Crystal; Symmetry; Functional; ΔE(VB1–VB2) [eV]
C12H16N2O5; P-1; ML-r2SCAN+rVV10; 0.047
SrZnP14; Pnma; ML-r2SCAN+rVV10; 0.000
K7O2ICl2; P-1; ML-r2SCAN+rVV10; 0.004
BaCa2(GeO3)2F2; Cmcm; ML-r2SCAN; 0.002
Ca3Sr4O7; Immm; ML-r2SCAN; 0.003
vanadium oxytrifluoride; Aem2; ML-r2SCAN+rVV10; 0.009
Ge14H24N6Rb2; P-1; ML-r2SCAN+rVV10; 0.237
RhSiSe3; C2/m; ML-r2SCAN+rVV10; 0.193